Estimates, from a fitted model

# ML-estimated band gap [electronvolts]; ML-estimated bulk modulus [GPa]; ML-estimated melting temperature T_m [K]
Al0.52Ga0.48P [P63mc] = 2.41 90 1857
yttrium gallium nickel oxide Y3GaNiO7 = 3.71 160 2167
monoclinic La2Ti2Si0.99Ge0.01O9 [C2/m] = 3.60 140 1806
CsIr(SO4)2 = 2.94 34 992
K3P3(BO6)2 = 7.52 52 1210
Bi2Te1.63Se1.37 = 0.22 40 906
manganese iron cobalt oxide MnFeCoO4 = 1.42 170 1646
RbBaCO3F = 6.24 44 1287
Pd6S5NCl = 0.99 110 1125
gallium chloride Ga3Cl8 = 5.63 9 347
PbSe0.7S0.3 = 0.25 52 1301
Pr0.6Bi0.4PbIO2 = 2.42 47 1271
CdSb2HF13 = 5.88 17 583
beryllium tin phosphide BeSnP2 = 1.63 80 1393
Cd0.73Zn0.5S0.5Se0.27 = 1.56 52 1197
monoclinic TlLaSiS4 [P21/c] = 3.05 34 1256
Ca2FeOs0.9W0.1O6 = 1.24 160 1866
Bi0.46Sb1.54Se2.64S0.36 = 0.97 35 864
In0.92Al0.08P = 1.55 70 1268
LiMn(WO4)2 = 2.48 110 1402
lithium cesium selenide Li1.98Cs0.02Se = 3.73 33 1494
RbInTe2 = 1.88 17 1044
Na2SrSn0.2Si0.8S4 = 3.82 35 1323
indium gallium phosphide In0.7Ga0.3P = 1.71 73 1302
GdBiSe3 [Pnma] = 0.61 50 1384
europium indium bismuth sulfide Eu2InBiS5 = 1.48 53 1396
Dy(InO2)3 = 3.25 170 2227
O6Rb2SrTe2 = 3.94 30 1117
Nd5As2Se9Cl3 = 1.75 50 1273
NaInS1.23Te0.77 = 2.31 29 1012
LiGa(SnS3)2 = 2.70 32 1056
sodium thulium selenide NaTmSe2 = 3.18 43 1733